Values estimated by a neural network (not calculations):

At the ML-DFT-r2SCAN level, the (100) surface of Mg2MnWO6 [P-1] shows an ionization potential of 4.20 eV. According to ML-r2SCAN+rVV10, a (116)-oriented Al<sub>8</sub>Co<sub>3</sub>HgSe<sub>14</sub> surface [I-4m2] has an ionization potential of 5.44 eV.